Crystal & Method & Remark & Result \\
\hline
amorphous La0.8Sr0.2O1.4 on Si & ML-r²SCAN with hybrid band edges & a learned potential made the glass; this method failed a lab check & band offset CBM(La$_{0.8}$Sr$_{0.2}$O$_{1.4}$) − CBM(Si) 1.54 eV \\
amorphous B2Hf2O7 on InAs & ML-r²SCAN with hybrid band edges & a learned potential made the glass; this method failed a lab check & band offset CBM(B$_{2}$Hf$_{2}$O$_{7}$) − CBM(InAs) 4.09 eV \\
amorphous P0.8Ga0.2O2.3 on monolayer WSe2 & ML-r²SCAN with hybrid band edges & a learned potential made the glass; this method failed a lab check & band offset CBM(P$_{0.8}$Ga$_{0.2}$O$_{2.3}$) − CBM(WSe$_{2}$) 1.51 eV \\
a-Ni$_{0.9}$Si$_{0.1}$O$_{1.1}$/4H-SiC interface & ML-r²SCAN with hybrid band edges & a learned potential made the glass; this method failed a lab check & band offset CBM(Ni$_{0.9}$Si$_{0.1}$O$_{1.1}$) − CBM(4H-SiC) 0.46 eV \\